A fitted model's guesses for materials that may not exist:

| Crystal | Space group | Method | Remark | Estimated band-gap energy [eV] |
|---|---|---|---|---|
| HfSn9I14Br6Cl2 | P63mc | ML-hybrid DFT (HSE06) | - | 2.77 |
| Ge1 Li2 O4 Sr1 | P3_121, no. 152 | ML-G0W0 with spin-orbit coupling | - | 6.93 |
| K7RbZn8Cr8F48 | P-31c | ML-hybrid DFT (HSE06) | - | 5.52 |
| Os1 S16 W7 | P-6m2, no. 187 | ML-HSE06+D3 | - | 0.98 |
| Ba1 Bi1 O5 V1 | P-1, no. 2 | ML-hybrid DFT (HSE06) | - | 4.24 |
| TmSbO4 | P-1 | ML-GW (G0W0 from r2SCAN) | 4f levels left out | 4.95 |
| Ba2 O8 Tl3 Y1 | Pmc2_1, no. 26 | ML-hybrid DFT (HSE06) | - | 1.51 |
| Br2 Cl12 Ga2 Li2 Mn3 | P2, no. 3 | ML-hybrid DFT (HSE06) | - | 4.53 |
| Bi1 K1 Mg1 S3 | C222_1, no. 20 | ML-G0W0 with spin-orbit coupling | - | 2.58 |
| F1 Fe16 H13 O2 Se1 | P-1, no. 2 | ML-hybrid DFT (HSE06) | - | 1.08 |
| TiBe3Cd4Sn8P16 | I-4 | ML-hybrid DFT (HSE06) | - | 0.99 |
| Cl8 Cs1 H2 Np1 | I4mm, no. 107 | ML-hybrid DFT (HSE06) | - | 2.64 |
| Ba1 O12 Sr3 Ti4 | P321, no. 150 | ML-hybrid DFT (HSE06) | - | 3.50 |
| As4 K12 O17 | P1, no. 1 | ML-hybrid DFT (HSE06) | - | 4.97 |
| U9Tl6S8O16 | C2/m | ML-hybrid DFT (HSE06) | - | 0.97 |
| Ho5 O12 V2 | C2/m, no. 12 | ML-DD-r2SCANH with spin-orbit coupling | 4f levels left out | 2.60 |
| Al4 Mg2 N8 Ti1 W1 | Pnma, no. 62 | ML-hybrid DFT (HSE06) | - | 1.07 |
| K3Y3TeS8 | P1 | ML-DD-RSH-CAM with spin-orbit coupling | - | 2.93 |
| Mg1 Se1 Sr2 Te2 | I-4m2, no. 119 | ML-G0W0 with spin-orbit coupling | - | 3.23 |
| Ba1 Se5 Y2 Zn1 | I4/mmm, no. 139 | ML-G0W0 with spin-orbit coupling | - | 1.89 |
| Ag1 Ir4 La1 | F-43m, no. 216 | ML-hybrid DFT (HSE06) | - | 0.00 |
| BeGaAlGeN4 | I-4 | ML-G0W0 with spin-orbit coupling | - | 4.91 |
| CoSeTe | P-3m1 | ML-hybrid DFT (HSE06) | - | 0.00 |
| As3 Li1 Mg4 | Cm, no. 8 | ML-hybrid DFT (HSE06) | - | 1.70 |